ML-r2SCAN meta-GGA predicts that Ba2Sc2B4O11 (No. 2) has an estimated rate of change of the minimum vertical gap with the natural logarithm of volume of -2.4 eV.

ML-r2SCAN+U gives NiHfY2O6 (No. 146) a highest spin moment in any atom-centred sphere of 1.7 μ_B.

ML-r2SCAN meta-GGA predicts that Sr2NiSnO5 (Cmc21) has a cohesive energy Ec including the spin-orbit interaction of 5.0 eV/atom.

ML-r2SCAN meta-GGA predicts that LaAgW2O8 (silver lanthanum tungstate) (No. 12) has a lattice vibrational free energy at 200 K of 49 meV/atom.

ML-r2SCAN meta-GGA predicts that Ir2FeTi3 (No. 115) has a C11 of 314 GPa.

ML-r2SCAN meta-GGA predicts that SnCuPtNi (No. 47) has a magnitude of the spin polarization at the Fermi level of 4 %.

ML-r2SCAN+rVV10 predicts that K3TlSbO3F3 (Aem2) has an estimated smallest valence-to-conduction band separation at the same k-point of 3.3 eV.

ML-r2SCAN shifted to the HSE06 gap predicts that Ti3Sr2O8 (No. 12) has an optical absorption edge at 1 μm⁻¹ (direct transitions only) of 4.7 eV.

ML-r2SCAN+rVV10 and r2SCAN gives TiGe3Se8 (No. 2) a total infrared absorption intensity of 2628 km/mol.

ML-r2SCAN meta-GGA predicts that V6ZrAs6 (No. 191) has a T_lum (film thickness 10 nm) of 26 %.

ML-r2SCAN meta-GGA gives GaZnAu2Sr (No. 119) a 550 nm reflectance of 71 %.

ML-r2SCAN meta-GGA predicts that AgRh23Nb8 (No. 123) has a 550 nm reflectance of 65 %.

ML-HSE06+SOC predicts that the interface of In0.3125Al0.1875Ga0.5As0.3125P0.6875 with GaAs, (110) orientation, at the in-plane lattice constant of GaP has an estimated energy gap of the second layer of 1.2 eV.

ML-r2SCAN meta-GGA gives ZrPd3 (I4/m) a transverse elastic wave velocity vt of 2.5 km/s.

ML-r2SCAN meta-GGA predicts that Yb4Zn2Co2B12Au5 (No. 99) has a ρ0λ product of 25 ×10⁻¹⁶ Ω m².

ML-r2SCAN+U predicts that the (211) MnMgO3 surface (No. 221) (from the bulk band edges) has a conduction band minimum below the vacuum level of 5.5 eV.

ML-r2SCAN+rVV10 gives R-3c LaAlO3(10-14) on Immm Li2PdO2(001) an interface dipole potential step ΔV of 1.0 eV.

ML-r2SCAN+rVV10 gives Tl2LiI3 (Immm) an effective hole mass along the crystallographic c axis of 1.1 m_0.

ML-r2SCAN meta-GGA predicts that Bi2Pr4Te2O7 (No. 72) has a lattice vibrational free energy at 298 K of -5 meV/atom.

ML-r2SCAN meta-GGA predicts that AuMgLaSb2 (No. 44) has a plasmonic FOM (−Re ε/Im ε) at 633 nm of 0.0.

ML-r2SCAN+rVV10 shifted to the HSE06 gap predicts that PC20Cl5F8 (No. 2) has a birefringence at 589 nm of 0.9.

ML-r2SCAN meta-GGA predicts that La4AgCa (No. 191) has a D(EF) with spin-orbit interaction of 1.1 per eV per atom.

ML-r2SCAN meta-GGA predicts that Pt15Ir3SrBa2 (No. 47) has a 550 nm reflectance of 64 %.

ML-r2SCAN meta-GGA predicts that Hf3Co2Cu3As2Pd (No. 12) has a 550 nm reflectance of 50 %.